Surrogate-model predictions for materials that may not exist:

With ML-HSE06+SOC, we obtain for the In₀.₃₇₅Al₀.₆₂₅As₀.₉₃₇₅Sb₀.₀₆₂₅–Ba heterointerface, pseudomorphic on In₀.₂₅Ga₀.₇₅As(001) (remark: this method failed a lab check) an electron barrier from the first layer into the second of -0.07 eV.
With ML-HSE06+SOC, we obtain for the AlAs₀.₆₈₇₅Sb₀.₃₁₂₅–In₀.₅Al₀.₂₅Ga₀.₂₅As heterointerface, pseudomorphic on GaAs(001) (remark: this method failed a lab check) an electron barrier from the first layer into the second of -0.21 eV.
With ML-HSE06+SOC, we obtain for the In₀.₃₁₂₅Ga₀.₆₈₇₅As–In₀.₁₈₇₅Ga₀.₈₁₂₅P heterointerface, pseudomorphic on In₀.₃₇₅Al₀.₆₂₅As(110) (remark: this method failed a lab check) an electron barrier from the first layer into the second of 0.34 eV.
Calculations on Ge0.875Sn0.125/In0.5Al0.1875Ga0.3125P on Si(110) with ML-HSE06+SOC (remark: this method failed a lab check) yield an electron barrier from the first layer into the second of 0.43 eV.
Calculations on GaSb/In0.375Al0.625As0.1875Sb0.8125 on GaSb(001) with ML-HSE06+SOC (remark: this method failed a lab check) yield an electron barrier from the first layer into the second of 0.34 eV.
Calculations on In0.6875Ga0.3125P/In0.4375Al0.1875Ga0.375As on GaAs(001) with ML-HSE06+SOC (remark: this method failed a lab check) yield an electron barrier from the first layer into the second of -0.14 eV.
Calculations on the AlAs–In₀.₃₇₅Al₀.₁₂₅Ga₀.₅P heterointerface, pseudomorphic on InP(001) with ML-HSE06+SOC (remark: this method failed a lab check) yield an electron barrier from the first layer into the second of 0.01 eV.
With ML-HSE06+SOC, we obtain for the CdS–Al₀.₅₆₂₅Ga₀.₄₃₇₅As₀.₄₃₇₅Sb₀.₅₆₂₅ heterointerface, pseudomorphic on GaP(110) (remark: this method failed a lab check) an electron barrier from the first layer into the second of 0.48 eV.
With ML-HSE06+SOC, we obtain for the Si₀.₁₂₅Sn₀.₈₇₅–Ge₀.₉₀₆₂₅Sn₀.₀₉₃₇₅ heterointerface, pseudomorphic on Si₀.₂₅Ge₀.₇₅(001) (remark: this method failed a lab check) an electron barrier from the first layer into the second of -0.01 eV.
Calculations on Hg0.5Zn0.5S0.4375Te0.5625/CdS0.1875Se0.8125 on ZnTe(001) with ML-HSE06+SOC (remark: this method failed a lab check) yield an electron barrier from the first layer into the second of 0.03 eV.
Calculations on the In₀.₄₃₇₅Ga₀.₅₆₂₅Sb–In₀.₇₅Al₀.₂₅As₀.₄₃₇₅Sb₀.₅₆₂₅ heterointerface, pseudomorphic on In₀.₁₂₅Al₀.₈₇₅Sb(110) with ML-HSE06+SOC (remark: this method failed a lab check) yield an electron barrier from the first layer into the second of -0.18 eV.
Calculations on the AlAs₀.₉₃₇₅P₀.₀₆₂₅–AlAs₀.₁₈₇₅P₀.₈₁₂₅ heterointerface, pseudomorphic on AlAs(110) with ML-HSE06+SOC (remark: this method failed a lab check) yield an electron barrier from the first layer into the second of -0.27 eV.
Calculations on the GaAs₀.₀₆₂₅Sb₀.₉₃₇₅–Cd₀.₆₈₇₅Mg₀.₃₁₂₅Se₀.₉₃₇₅Te₀.₀₆₂₅ heterointerface, pseudomorphic on ZnTe(001) with ML-HSE06+SOC (remark: this method failed a lab check) yield an electron barrier from the first layer into the second of -0.31 eV.
Calculations on In0.25Al0.75As/GaAs0.9375Sb0.0625 on GaAs(001) with ML-HSE06+SOC (remark: this method failed a lab check) yield an electron barrier from the first layer into the second of -0.22 eV.
Calculations on AlAs0.625Sb0.375/In0.625Al0.25Ga0.125As0.1875P0.8125 on Al0.75Ga0.25As(001) with ML-HSE06+SOC (remark: this method failed a lab check) yield an electron barrier from the first layer into the second of 0.06 eV.
With ML-HSE06+SOC, we obtain for Zn0.1875Cd0.8125Se/MgTe on InAs(001) (remark: this method failed a lab check) an electron barrier from the first layer into the second of 1.64 eV.
With ML-HSE06+SOC, we obtain for the AlAs₀.₀₆₂₅Sb₀.₉₃₇₅–Hg₀.₁₈₇₅Cd₀.₈₁₂₅Se heterointerface, pseudomorphic on GaSb(001) (remark: this method failed a lab check) an electron barrier from the first layer into the second of -1.40 eV.
Calculations on the Zn₀.₃₇₅Cd₀.₆₂₅Se–AlAs₀.₅Sb₀.₅ heterointerface, pseudomorphic on Hg₀.₁₈₇₅Mg₀.₈₁₂₅Se(001) with ML-HSE06+SOC (remark: this method failed a lab check) yield an electron barrier from the first layer into the second of 0.89 eV.
With ML-HSE06+SOC, we obtain for the AlAs₀.₇₅P₀.₂₅–In₀.₅Al₀.₁₂₅Ga₀.₃₇₅As₀.₈₁₂₅P₀.₁₈₇₅ heterointerface, pseudomorphic on GaAs(001) (remark: this method failed a lab check) an electron barrier from the first layer into the second of -0.16 eV.
With ML-HSE06+SOC, we obtain for the GaAs₀.₈₁₂₅Sb₀.₁₈₇₅–GaAs heterointerface, pseudomorphic on Al₀.₉₃₇₅Ga₀.₀₆₂₅P(001) (remark: this method failed a lab check) an electron barrier from the first layer into the second of 0.07 eV.
With ML-HSE06+SOC, we obtain for the InAs₀.₃₁₂₅P₀.₆₈₇₅–Cd₀.₉₃₇₅Mg₀.₀₆₂₅S₀.₈₇₅Te₀.₁₂₅ heterointerface, pseudomorphic on In₀.₆₂₅Al₀.₃₇₅As₀.₄₃₇₅P₀.₅₆₂₅(001) (remark: this method failed a lab check) an electron barrier from the first layer into the second of -0.05 eV.
Calculations on the Hg₀.₀₆₂₅Cd₀.₁₂₅Mg₀.₈₁₂₅S₀.₃₁₂₅Te₀.₆₈₇₅–Zn₀.₃₁₂₅Mg₀.₆₈₇₅Te heterointerface, pseudomorphic on Zn₀.₃₁₂₅Mg₀.₆₈₇₅Te(001) with ML-HSE06+SOC (remark: this method failed a lab check) yield an electron barrier from the first layer into the second of 0.55 eV.
Calculations on the InAs₀.₃₁₂₅P₀.₆₈₇₅–In₀.₈₁₂₅Al₀.₁₈₇₅As heterointerface, pseudomorphic on AlAs₀.₃₇₅Sb₀.₆₂₅(001) with ML-HSE06+SOC (remark: this method failed a lab check) yield an electron barrier from the first layer into the second of -0.07 eV.
With ML-HSE06+SOC, we obtain for the InP–InAs₀.₇₅Sb₀.₂₅ heterointerface, pseudomorphic on InP(001) (remark: this method failed a lab check) an electron barrier from the first layer into the second of -0.40 eV.